Estimates for ideal, clean interfaces

With ML-estimated r²SCAN+rVV10, we obtain for a film of L12 NbIr₃ (110) on monoclinic ZrSe₃ (101) (remark: this method failed a lab check: work of separation) a work of separation per unit area of 2.6 J/m^2.